ML-r2SCAN + SOC predicts that K2TiTeO6 (R3) has a SOC-corrected r2SCAN band gap of 3.01 eV.
ML-r2SCAN meta-GGA predicts that YSi3 (Cmcm) has a C66 of 65.8 GPa.